Estimated by a model fitted to DFT

Formula; Theory; Remark; Result
R32 Ni3Se2(10-11) on R-3m PdCoO2(01-12); ML-predicted r²SCAN+rVV10; -; work of interfacial separation 1.48 J/m^2
Fm-3m copper (110)/P-421m barium trisulfide (100); ML-predicted r²SCAN+rVV10; this method failed a lab check: work of separation; work of interfacial separation 1.97 J/m^2
zinc (0001)/zircon-type hafnium silicate (101) interface; ML-predicted r²SCAN+rVV10; this method failed a lab check: a work of adhesion's change between two substrates; work of separation (WoS) 0.88 J/m^2
I4/mmm indium (101)/C2/m Hf2Te (100); ML-predicted r²SCAN+rVV10; -; work of interfacial separation 1.44 J/m^2
R-3m RbTbSe2 (10-14)/P42/mnm germanium dioxide (100); ML-predicted r²SCAN+rVV10; -; work of interfacial separation 0.52 J/m^2
P63/m Nb3Se4 (11-20)/P-3m1 titanium disulfide (0001); ML-predicted r²SCAN+rVV10; this method failed a lab check: work of separation; work of interfacial separation 0.35 J/m^2
Amm2 BaTiO3(010) on P-62m CaP(10-10); ML-predicted r²SCAN+rVV10; -; work of interfacial separation 1.28 J/m^2
nickel (001)/fluorite-type nickel disilicide (110) interface; ML-predicted r²SCAN+rVV10; this method has passed no lab check, and failed one on pairs that react; work of separation (WoS) 4.22 J/m^2
P4/mmm titanium aluminide (110)/P4/mmm NbIr (110); ML-predicted r²SCAN+rVV10; -; work of interfacial separation 5.28 J/m^2
Cmcm chromium monoboride (111)/P63/mcm Sc5Ge3 (10-10); ML-predicted r²SCAN+rVV10; -; work of interfacial separation 3.54 J/m^2
Fd-3m TiW (100) [bcc (100)]/Fm-3m lead (100); ML-predicted r²SCAN+rVV10; -; work of interfacial separation 2.25 J/m^2
Pnma iridium monosilicide (011)/Fm-3m platinum (111); ML-predicted r²SCAN+rVV10; -; work of interfacial separation 3.67 J/m^2
Fm-3m Ir(110) on Pnnm CrB4(101); ML-predicted r²SCAN+rVV10; -; work of interfacial separation 4.57 J/m^2
P-4m2 AlInAs2(100) [zincblende (110)] on Fm-3m LaP(100); ML-predicted r²SCAN+rVV10; -; work of interfacial separation 0.82 J/m^2
I4/mmm NbGa3 (112)/Cmcm scandium monosilicide (111); ML-predicted r²SCAN+rVV10; -; work of interfacial separation 2.45 J/m^2
Cc copper germanium sulfide (010)/F-43m zinc sulfide (110); ML-predicted r²SCAN+rVV10; -; work of interfacial separation 1.3 J/m^2
Fd-3m ZrMo2 (110)/Pm-3m PdCu3 (110); ML-predicted r²SCAN+rVV10; -; work of interfacial separation 4.47 J/m^2
Fm-3m Ca(110) on P63/mmc Hf(0001); ML-predicted r²SCAN+rVV10; -; work of interfacial separation 1.74 J/m^2
iridium (111)/rock salt-type barium oxide (001) interface; ML-predicted r²SCAN+rVV10; this method failed a lab check: a work of adhesion's change between two substrates; work of separation (WoS) 0.95 J/m^2
P21/c MoO2(100) on R-3m KTbS2(10-14); ML-predicted r²SCAN+rVV10; this method failed a lab check: work of separation; work of interfacial separation 0.89 J/m^2
Pbcn magnesium niobate (100)/P3121 barium zincate (0001); ML-predicted r²SCAN+rVV10; -; work of interfacial separation 1.72 J/m^2
C2/c Ba2ZnO3(001) on Fm-3m AgBr(100); ML-predicted r²SCAN+rVV10; -; work of interfacial separation 0.89 J/m^2
Cmcm yttrium monosilicide (010)/Cmcm strontium pyrotantalate (010); ML-predicted r²SCAN+rVV10; this method failed a lab check: work of separation; work of interfacial separation 1.51 J/m^2
Pnma germanium monosulfide (100)/P63mc cadmium sulfide (11-20); ML-predicted r²SCAN+rVV10; -; work of interfacial separation 0.31 J/m^2
P4/nmm lanthanum copper oxysulfide (001)/Aem2 Bi2TeO5 (100); ML-predicted r²SCAN+rVV10; -; work of interfacial separation 0.97 J/m^2
P63/mmc BaNiO3(11-20) on Fm-3m TbN(100); ML-predicted r²SCAN+rVV10; -; work of interfacial separation 2.23 J/m^2
P4/mmm Ba2Nb5O9 (001)/Fm-3m nickel oxide (100); ML-predicted r²SCAN+rVV10; this method failed a lab check: work of separation; work of interfacial separation 2.27 J/m^2
Fm-3m copper (111)/Cmcm vanadium monoboride (111); ML-predicted r²SCAN+rVV10; -; work of interfacial separation 3.58 J/m^2
Pm-3m ScPd3(100) on P4/nmm CuMnAs(001); ML-predicted r²SCAN+rVV10; -; work of interfacial separation 4.14 J/m^2
Pmmn Cu3Al (001)/R-3 barium hexafluorostannate (01-12); ML-predicted r²SCAN+rVV10; this method failed a lab check: work of separation; work of interfacial separation 0.59 J/m^2
P-4m2 InGaP2 (001) [zincblende (100)]/I-42d CaGeN2 (001); ML-predicted r²SCAN+rVV10; -; work of interfacial separation 1.92 J/m^2
Pm-3m Ti3AlN (100)/I4/mcm copper dialuminide (110); ML-predicted r²SCAN+rVV10; -; work of interfacial separation 2.61 J/m^2